Formula & Symmetry & Functional & r2SCAN band gap without spin-orbit coupling [eV] \\
\hline
B1 In3 Li4 O8 & No. 166 & ML-DFT (r2SCAN) & 3.22 \\
As1 Be1 P1 Sn1 & No. 24 & ML-DFT (r2SCAN) & 0.98 \\
Bi1 Rb1 Sn1 & No. 20 & ML-DFT (r2SCAN) & 0.73 \\
K1 Rb2 Se3 & No. 139 & ML-DFT (r2SCAN) & 0.92 \\
Ce1 Cl7 Na3 & No. 185 & ML-DFT (r2SCAN) & 1.60 \\
Cd1 Cs2 P2 S6 & No. 14 & ML-DFT (r2SCAN) & 3.13 \\
Cl4 Cs1 Fr3 & No. 65 & ML-DFT (r2SCAN) & 4.98 \\
CsAuF4 & Cm & ML-DFT (r2SCAN) & 2.85 \\
Al1 Au4 Cs6 K3 Sn5 Zn4 & No. 161 & ML-DFT (r2SCAN) & 1.01 \\
Br4 Ca1 Rb1 Tl1 & No. 107 & ML-DFT (r2SCAN) & 4.38 \\
Ca3USc2As6 & C2/m & ML-DFT (r2SCAN) & 0.72 \\
Nb1 Ni3 O6 & No. 60 & ML-DFT (r2SCAN) & 0.41 \\
As1 Cs2 P1 Sr2 & No. 8 & ML-DFT (r2SCAN) & 1.53 \\
Ag1 Ga2 Li1 O4 & No. 8 & ML-DFT (r2SCAN) & 1.26 \\
Cl5 I1 K6 & No. 11 & ML-DFT (r2SCAN) & 4.92 \\
Ge1 O6 Te1 Zn1 & No. 102 & ML-DFT (r2SCAN) & 1.47 \\
double perovskite MgLa2PtO6 & - & ML-DFT (r2SCAN) & 2.58 \\
Ag1 Br4 Gd1 & No. 15 & ML-DFT (r2SCAN) & 2.62 \\
MgSbSe2H & C2/m & ML-DFT (r2SCAN) & 1.60 \\
Cd1 F3 Tl1 & No. 62 & ML-DFT (r2SCAN) & 3.81 \\
Cl1 Re3 Se4 & No. 2 & ML-DFT (r2SCAN) & 1.33 \\
Br4 Cs1 Hg2 Tl1 & No. 121 & ML-DFT (r2SCAN) & 2.38 \\
Ga1 H48 N3 Na1 Os21 & No. 1 & ML-DFT (r2SCAN) & 0.45 \\
Hg4 S1 Se3 & No. 154 & ML-DFT (r2SCAN) & 1.20 \\